Read every value below as a machine-learned estimate of what the stated method would give, not as a calculation or measurement. Some random noise has been added.

For an interface between Cr3Si (A15) and Si(110) containing substitutional P on the Si site (remark: an idealized interface), the dopant segregation energy at the surrogate r2SCAN level of theory is -0.4 eV.
Our surrogate HSE06 estimate of the vacancy-dopant cluster binding energy (amount by which the neutral cluster lies below all its isolated neutral parts) for the vacancy-centred TeN2V cluster in silicon is 8.3 eV.
The value we adopt for the surrogate r2SCAN interface segregation energy (referenced to the dopant inside the semiconductor, negative if the best interface site attracts it) of an interface between NbGe2 and Si(001) containing the Ta_i defect (remark: an idealized interface) is about -2.36 eV.
The surrogate r2SCAN value of the relaxed interfacial work of separation for Ag(001) in contact with Ta-ended Ta2AlC(0001) (211 MAX structure) across an interface containing S at 0.55 monolayer coverage (remark: not checked against measurements) is 0.5 J/m².
With the surrogate HSE06 functional, the binding energy (energy released when two neutral defects form a neutral pair) for a substitutional Ge atom with Pd occupying one Si site as its nearest neighbour in silicon works out to 0.1 eV.
The interfacial segregation energy that surrogate r2SCAN assigns to N on the Ge sublattice at the interface that Ge(001) forms with TiIr (relaxed from COD 1523519) (remark: an idealized interface) is about -1.5 eV.
Entry for Bi(0001) on tungsten carbide-type TaN(10-10) with an amount of H equivalent to 1.67 ML between them (remark: not checked against measurements): surrogate r2SCAN relaxed work of separation = about 0.2 J/m2.
The surrogate r2SCAN functional places the relaxed work of adhesion for an interface holding P at an areal density of 6.9 nm^-2 between Rh(001) and B-ended NbB2(0001) (aluminium diboride structure) (remark: not checked against measurements) at about 0.89 J/m2.
